{"compound": "amorphous Sr0.7In0.3O0.99N0.11 on Ge", "method": "ML-r2SCAN with hybrid band edges", "remark": "a learned potential made the glass; this method failed a lab check", "conduction-band offset ΔE_c (barrier for electrons) [eV]": 0.84}
{"compound": "a-Si2Y2O7 on a 1L tungsten diselenide substrate", "method": "ML-r2SCAN with hybrid band edges", "remark": "a learned potential made the glass; this method failed a lab check", "conduction-band offset ΔE_c (barrier for electrons) [eV]": 2.16}
{"compound": "a-Y0.9Ti0.1O1.55 on a 1L tungsten disulfide substrate", "method": "ML-r2SCAN with hybrid band edges", "remark": "a learned potential made the glass; this method failed a lab check", "conduction-band offset ΔE_c (barrier for electrons) [eV]": 3.06}
{"compound": "a-Hf0.7Sn0.3O1.71P0.19 on a 4H-SiC substrate", "method": "ML-r2SCAN with hybrid band edges", "remark": "a learned potential made the glass; this method failed a lab check", "conduction-band offset ΔE_c (barrier for electrons) [eV]": 0.47}
{"compound": "a-Ca0.6Zr0.4O1.4 on a 1L tungsten diselenide substrate", "method": "ML-r2SCAN with hybrid band edges", "remark": "a learned potential made the glass; this method failed a lab check", "conduction-band offset ΔE_c (barrier for electrons) [eV]": 2.67}
{"compound": "a-SnSrO3 on a 4H-SiC substrate", "method": "ML-r2SCAN with hybrid band edges", "remark": "a learned potential made the glass; this method failed a lab check", "conduction-band offset ΔE_c (barrier for electrons) [eV]": -1.24}
{"compound": "a-Ba0.9Al0.1O1.05 on a gallium arsenide substrate", "method": "ML-r2SCAN with hybrid band edges", "remark": "a learned potential made the glass; this method failed a lab check", "conduction-band offset ΔE_c (barrier for electrons) [eV]": 1.19}
{"compound": "a-Zr0.6Hf0.4O1.45N0.36 on a 4H-SiC substrate", "method": "ML-r2SCAN with hybrid band edges", "remark": "a learned potential made the glass; this method failed a lab check", "conduction-band offset ΔE_c (barrier for electrons) [eV]": -0.01}